ML estimates for known or invented materials:

## Sc16Cu3Ag6Ge2 [Cm]
ML-r²SCAN results
plasma frequency: 1.41 eV

## Hf0.9Zr0.1O2/4H-SiC heterojunction
ML-r2SCAN with hybrid band edges results
remark: a learned potential made the glass; this method failed a lab check
electron barrier: 0.82 eV

## interface of SrSn0.75Ge0.25O3 with NaSbO3 on a (001) GdScO3 substrate
an ML model of a dielectric-dependent hybrid+SOC results
remark: this method failed a lab check
hole barrier from the first layer into the second: 0.21 eV

## In3AsGa2 (013) [Immm]
ML-r²SCAN results
surface energy: 0.44 J/m2

## monolayer SnS2 on NiTe2
ML-r2SCAN+rVV10 results
unrelaxed work of separation: 0.28 J/m²

## Sr2EuOsO6 [P21/c]
ML-HSE06 results
static dielectric constant: 20.3

## SnO2(110) (P4_2/mnm)/AgCu2PS4(110) (Pmn2_1) junction
ML-r2SCAN+rVV10 with HSE06 band edges results
valence offset (film less substrate): -2.59 eV

## Fr4Ca3Br10 (112) [I4/mmm]
ML-r2SCAN+rVV10 results
surface energy: 0.30 J/m2